Machine-learning estimates for possibly hypothetical materials (not calculations)

ML-r2SCAN+rVV10 run on PF3·2HF (P1), neutral vacancy on the fluorine sublattice, F-rich finished: unrelaxed E_form = 5.14 eV
ML-r²SCAN run on SnZrSe (P4/nmm), neutral vacancy on the tin sublattice, Sn-rich finished: unrelaxed E_form = 1.31 eV